Values estimated by a neural network for known or invented materials:

(111) Y<sub>2</sub>AuSn surface [Amm2]
functional: ML-r2SCAN meta-GGA
work function: 3.73 eV

(103) Ga<sub>22</sub>Fe<sub>15</sub>Si<sub>5</sub> surface [P4/mmm]
functional: ML-r2SCAN meta-GGA
work function: 4.42 eV